{"formula": "Tl2Cd2ZnS4", "sg": "Ibam", "xc": "ML-r2SCAN+rVV10", "AU": 0.9}
{"formula": "Ta₉O₂₁(VO₄)", "sg": "I-4, no. 82", "xc": "ML-r²SCAN", "AU": 0.8}